At the ML-r2SCAN+U+rVV10 level, Rb₃PbCl₆ (C2/c) shows an effective mass of electrons of 3.7 m_e. According to ML-r2SCAN, CsGaPo2 (I4/mcm) has an effective mass of electrons of 0.30 m_e. At the ML-r2SCAN+rVV10 level, V₆H₁₀O (P2₁2₁2₁) shows an effective mass of electrons of 3.2 m_e. According to ML-r2SCAN, Ba2MoO5 (P1) has an effective mass of electrons of 7.9 m_e. At the ML-r2SCAN+U level, Y₂RaCoO₆ (R3) shows an effective mass of electrons of 12.6 m_e. At the ML-r2SCAN+U+rVV10 level, Rb₃NaMn₂Br₈ (P-3m1) shows an effective mass of electrons of 0.43 m_e. At the ML-r2SCAN level, SrInO(BO₃) (Pccn) shows an effective mass of electrons of 0.46 m_e. At the ML-r2SCAN+rVV10 level, C10H9Cl2N3Zn (P-1) shows an effective mass of electrons of 6.0 m_e. According to ML-r2SCAN, mercury titanate (P2₁/m) has an effective mass of electrons of 1.00 m_e. At the ML-r2SCAN level, Li₂AcPuF₈ (I-4) shows an effective mass of electrons of 43 m_e. According to ML-r2SCAN+rVV10, MgReCN (P6₃mc) has an effective mass of electrons of 0.54 m_e. At the ML-r2SCAN+rVV10 level, C14H11ClF3N (P-1) shows an effective mass of electrons of 6.8 m_e. At the ML-r2SCAN+U level, lanthanum vanadite (P2₁/c) shows an effective mass of electrons of 6.8 m_e. According to ML-r2SCAN+rVV10, ErHf(CN)8·4H2O (P4/nmm) has an effective mass of electrons of 9.2 m_e. According to ML-r2SCAN+rVV10, H₁₆C₈N₄O₉ (Pmc2₁) has an effective mass of electrons of 5.6 m_e. At the ML-r2SCAN+rVV10 level, MgZrSnO₄ (Pc) shows an effective mass of electrons of 0.91 m_e. According to ML-r2SCAN, SmLu₃Al₂O₉ (P2₁/c) has an effective mass of electrons of 0.56 m_e. According to ML-r2SCAN, La3YSc4O12 (Pm) has an effective mass of electrons of 1.90 m_e. According to ML-r2SCAN, Cd₂Ge₃S₈ (C2/m) has an effective mass of electrons of 0.32 m_e. According to ML-r2SCAN, Mg₃Sn₂O₇ (I4/mmm) has an effective mass of electrons of 0.31 m_e. At the ML-r2SCAN+rVV10 level, K₅Li₁₀Sb₃As₂ (Aem2) shows an effective mass of electrons of 0.33 m_e. At the ML-r2SCAN+rVV10 level, BaCdAlF₇ (P2/c) shows an effective mass of electrons of 0.61 m_e. At the ML-r2SCAN+U level, Zn₁₃Al₄As₂Si₂O₂₈ (C2/m) shows an effective mass of electrons of 0.37 m_e. At the ML-r2SCAN+rVV10 level, SrGaAlTe₄ (P4/nbm) shows an effective mass of electrons of 0.254 m_e.